Within ML-HSE06 + SOC, the junction between GaSb and In0.5Al0.4375Ga0.0625As, strained to In0.875Al0.125P (001) (remark: this method failed a lab check) is found to have a valence band offset (GaSb relative to In0.5Al0.4375Ga0.0625As) of 1.16 eV.
The (0001) surface of PbCoOsO6 in P312 was studied in an ML model of the study of adsorption in HSE06+D4 (starting from r2SCAN's structures), where its adsorption energy E_ads of OH calculated using HSE06 with the D4 dispersion correction equals 1.53 eV.
Within ML-DFT-r2SCAN, Mn2SiO2 in P21/c is found to have a formation energy of -1.65 eV/atom.
the Ni3Se2(10-11) (R32)/Sn(100) (I41/amd) interface was studied in ML-r2SCAN+rVV10 (remark: this method failed a lab check), where its work per unit area to separate the interface into two free surfaces equals 1.05 J m-2.
the ZnF2(101) (P42/mnm)/InSb(100) (F-43m) interface, lattice match 2 was studied in ML-r2SCAN+rVV10 (remark: this method failed a lab check), where its work per unit area to separate the interface into two free surfaces equals 0.59 J m-2.
Within ML-DFT-r2SCAN, Ag18Sc3Mg12Sb in P4/mmm is found to have a formation energy of -0.23 eV/atom.
A (11-21)-oriented surface of RuNbB in P-62m was studied in ML-DFT-r2SCAN, where its WF equals 4.49 eV.
Within ML-HSE06+D3, PbHg4SiS6 in P-3m1 is found to have an estimated electronic band gap of 1.91 eV.
Within ML-r2SCAN+rVV10, C14H26NiO6 in P-1 is found to have a hole mass of 14.8 m_0.
Within ML-DFT-r2SCAN, Nb solute in hcp Co at 600 K is found to have a free energy of grain boundary segregation of -0.49 eV.
In4Ba5Sb6 in Pmmn was studied in ML-r2SCAN and r2SCAN+rVV10, where its static relative permittivity equals 18.7.
Pd3Ti2 in Fdd2 was studied in ML-DFT-r2SCAN, where its intrinsic resistivity at 300 K equals 80 μΩ cm.
C13H12Sb2O5 in P-1 was studied in ML-r2SCAN+rVV10, where its hole mass equals 5.0 m_0.
The (211) surface of V2RhPt9 in P4/mmm was studied in ML-DFT-r2SCAN, where its WF equals 5.14 eV.
amorphous Ga12Si19Te45Se24 was studied in ML-DFT-r2SCAN (remark: a learned potential made the glass), where its static relative permittivity equals 11.5.
the Bi2O2Te(112) (I4/mmm)/Al2TiO5(010) (Cmcm) interface was studied in ML-r2SCAN+rVV10 (remark: this method failed a lab check), where its work per unit area to separate the interface into two free surfaces equals 0.54 J m-2.
Within ML-r2SCAN+U, a (101)-oriented surface of ZnO (zinc monoxide) in P42/mmc is found to have an E_vac − E_VBM of 5.94 eV.
Li on Ca's site in Ca2Sn in Pnma was studied in ML-r2SCAN with HSE06 band edges (remark: further charges may be stable), where its (0/−) thermodynamic transition level above the valence band edge equals 0.00 eV.
Within ML-DFT-r2SCAN, a-ZrO2 covered by largely disordered Ti3Tl, with 4.5 O/nm² at the interface (remark: a learned potential made the glass) is found to have a rigid work of separation of 3.74 J m-2.
Within ML-r2SCAN+rVV10, amorphous Ag7Se11S82 (remark: a learned potential made the glass) is found to have an elastic modulus of 14.2 GPa.
the junction between Na0.5Ag0.5NbO3 and NaTaO3, strained to LaScO3 (001) was studied in an ML model of a dielectric-dependent hybrid + SOC (remark: this method failed a lab check), where its valence band offset (Na0.5Ag0.5NbO3 relative to NaTaO3) equals 0.62 eV.
Within ML-DFT-HSE06, Hg3ZnTe4 in P-43m is found to have an estimated electronic band gap of 0.49 eV.
YPO4(100) (I41/amd) on InNbO4(110) (P2/c) was studied in ML-r2SCAN+rVV10 with HSE06 band edges, where its valence band offset (YPO4 relative to InNbO4) equals -0.42 eV.
PtCeRa2O6 in Fm-3m was studied in ML-DFT-HSE06, where its estimated electronic band gap equals 3.09 eV.
Within ML-DFT-r2SCAN, Ag6Mn2Sb in P3m1 is found to have a formation energy of 0.01 eV/atom.
BL Co3As4 was studied in ML-r2SCAN+rVV10 (remark: this method failed a lab check), where its energy per unit area required to separate the layers equals 0.566 J m-2.
Within ML-DFT-r2SCAN, ScYTe3 in Ibca is found to have a high-frequency dielectric constant ε∞ of 9.7.
KNbO3/PbZr0.5Ti0.5O3 on BaSnO3(001) was studied in an ML model of a dielectric-dependent hybrid + SOC (remark: this method failed a lab check), where its conduction band offset (PbZr0.5Ti0.5O3 relative to KNbO3) equals 1.06 eV.
Fe(SeO4)F in C2/c was studied in ML-r2SCAN+U and HSE06, where its static relative permittivity equals 9.8.
Within ML-DD-RSH-CAM, La incorporated on the Hg sublattice in Sn2HgMgAs4 in I-4 (remark: further charges may be stable) is found to have a (+/0) thermodynamic transition level above the valence band edge of 0.48 eV.
Within ML-DFT-r2SCAN, Mn6MgLi2CN8 in R3m is found to have a formation energy of -0.54 eV/atom.
bilayer RhSe was studied in ML-r2SCAN+rVV10 (remark: this method failed a lab check), where its energy per unit area required to separate the layers equals 0.541 J m-2.